Surrogate-model predictions

ML-predicted r2SCAN+rVV10 run on I41md NbP(001) on R-3c IrF3(10-14) (remark: this method failed a lab check: work of separation) finished: work of separation = 4.23 J/m2